Machine-learning estimates, not calculations

[estimated HSE06] InGaZnO₄ (IGZO) [P2/m], Re substituting for Zn neighboring a H interstitial defect, ordered mixed crystal: binding energy (positive if they attract) (between neutral defects) = -0.15 eV
[ML-estimated HSE06] bixbyite indium oxide [Ia3̄], Nb substituting for In neighboring Si substituting for O: binding energy (positive if they attract) (Fermi level at the host's own trapped hole's level) = -2.69 eV
[surrogate HSE06] monoclinic hafnium oxide, C substituting for Hf neighboring Cd substituting for Hf: binding energy (positive if they attract) (between neutral defects) = 1.32 eV
[ML-estimated HSE06] wurtzite AlN [P63mc], S on N's site next to interstitial vanadium (V, which isn't a vacancy): binding energy (positive if they attract) (between neutral defects) = 1.06 eV
[ML-predicted HSE06] ordered Hf₀.₅Zr₀.₅O₂ [Pc], C substituting for Zr neighboring P substituting for Zr, ordered mixed crystal (remark: shallow levels aren't counted): transition level above valence band (+2/+1) = 0.95 eV
[ML-predicted r2SCAN] bulk 2H-molybdenum disulfide [P6₃/mmc], Sb interstitial migration, charge state +3: migration barrier = 1.4 eV
[surrogate HSE06] rhombohedral lanthanum aluminate [R3̄c], O antisite on the La site neighboring a Li interstitial defect: binding energy (positive if they attract) (O_La(+1) + Li_i(+1) → O_La–Li_i(+2)) = 0.83 eV
[ML-predicted HSE06] α-quartz silica [P3₂21], As substituting for Si neighboring Y substituting for Si (remark: shallow levels aren't counted): transition level above valence band (0/-2) = 5.35 eV
[estimated HSE06] wurtzite GaN [P63mc], C on N's site next to Te on N's site: binding energy (positive if they attract) (Fermi level at the conduction band's bottom) = 0.63 eV
[ML-estimated HSE06] β-silicon nitride, native N interstitial neighboring an O interstitial defect (remark: shallow levels aren't counted): transition level below conduction band (+1/0) = 4.24 eV
[ML-HSE06] wurtzite ZnO [P63mc], S on O's site next to Sn on Zn's site: binding energy (positive if they attract) (S_O(0) + Sn_Zn(+2) → S_O–Sn_Zn(+2)) = -0.03 eV
[ML-estimated HSE06] zinc-blende SiGe [F-43m], interstitial Ni next to interstitial Ni, an ordered alloy (remark: shallow levels aren't counted): transition level above valence band (+1/0) = 0.07 eV
[surrogate HSE06] ZB gallium arsenide, Cu substituting for Ga neighboring Na substituting for Ga: binding energy (positive if they attract) (Cu_Ga(0) + Na_Ga(0) → Cu_Ga–Na_Ga(0)) = 0.52 eV
[estimated HSE06] alpha-alumina [R3̄c], Be substituting for Al neighboring C substituting for Al: binding energy (positive if they attract) (between neutral defects) = 4.59 eV
[ML-predicted HSE06] zincblende aluminum arsenide, Al vacancy defect neighboring a Ni interstitial defect (remark: shallow levels aren't counted): transition level below conduction band (-2/-3) = 0.25 eV
[ML-HSE06] ZrSiO₄ (zirconium silicate) [I4₁/amd], I substituting for O neighboring a Zr vacancy defect: binding energy (positive if they attract) (Fermi level at the valence band's top) = 3.45 eV
[ML-estimated HSE06] m-zirconia, O vacancy defect neighboring a K interstitial defect (remark: shallow levels aren't counted): transition level above valence band (+1/0) = 4.61 eV
[ML-estimated HSE06] diamond cubic silicon [Fd3̄m], substitutional Cl neighboring substitutional Ge: binding energy (positive if they attract) (Cl_Si(+2) + Ge_Si(0) → Cl_Si–Ge_Si(+2)) = 0.25 eV
[surrogate HSE06] zinc-blende InP [F-43m], interstitial Cu next to interstitial K: binding energy (positive if they attract) (Fermi level at the valence band's top) = -0.19 eV
[ML-estimated HSE06] sinoite (disilicon dinitride oxide), Al substituting for Si neighboring Ga substituting for Si: binding energy (positive if they attract) (Al_Si(-1) + Ga_Si(0) → Al_Si–Ga_Si(-1)) = 0.32 eV
[ML-HSE06] beta-Ga2O3 [C2/m], Te on O's site next to interstitial Fe: binding energy (positive if they attract) (Te_O(0) + Fe_i(0) → Te_O–Fe_i(0)) = 0.23 eV
[surrogate HSE06] rutile SnO2 [P42/mnm], Cd on Sn's site next to Lu on Sn's site: binding energy (positive if they attract) (between neutral defects) = 1.01 eV
[surrogate HSE06] zircon-type hafnium silicate [I4₁/amd], Ag interstitial migration, charge state +2: migration barrier = 0.32 eV
[surrogate HSE06] rocksalt magnesium oxide, F substituting for O neighboring an O vacancy defect (remark: shallow levels aren't counted): transition level above valence band (+3/+2) = 2.22 eV
[estimated r2SCAN] 4H-silicon carbide [P6₃mc], Ta interstitial migration, charge state +3: migration barrier = 2.29 eV
[estimated HSE06] diamond-cubic germanium [Fd3̄m], substitutional C neighboring substitutional Ca (remark: shallow levels aren't counted): transition level below conduction band (0/-2) = 0.46 eV
[estimated HSE06] bixbyite yttrium oxide, Mo substituting for Y neighboring Zn substituting for Y (remark: shallow levels aren't counted): transition level above valence band (+1/0) = 2.9 eV
[ML-estimated HSE06] CaF₂ (calcium fluoride) [Fm3̄m], Sc substituting for Ca neighboring W substituting for Ca: binding energy (positive if they attract) (between neutral defects) = 0.9 eV
[ML-predicted HSE06] zinc-blende ZnS [F-43m], Te on S's site next to interstitial Ni: binding energy (positive if they attract) (between neutral defects) = 0.21 eV
[surrogate HSE06] zinc-blende GaP [F-43m], Be on Ga's site next to Zr on Ga's site: binding energy (positive if they attract) (Be_Ga(-1) + Zr_Ga(0) → Be_Ga–Zr_Ga(-1)) = 0.15 eV
[ML-predicted HSE06] cubic diamond (carbon), substitutional O neighboring substitutional Sb: binding energy (positive if they attract) (O_C(-1) + Sb_C(+1) → O_C–Sb_C(0)) = 4.61 eV
[ML-estimated HSE06] 2H-WSe2 [P63/mmc], S on Se's site next to interstitial Fe (remark: shallow levels aren't counted): transition level above valence band (+1/0) = 1.29 eV